Estimated by a model fitted to DFT

surrogate r2SCAN+rVV10 predicts that MoN(10-10) on Bi2OS2(001) (remark: this method failed a lab check: work of separation) has a work of separation of 1.48 J m⁻². surrogate r2SCAN+rVV10 predicts that hexagonal GaN(11-20) on perovskite CaSnO3(100) has a work of separation of 1.77 J m⁻².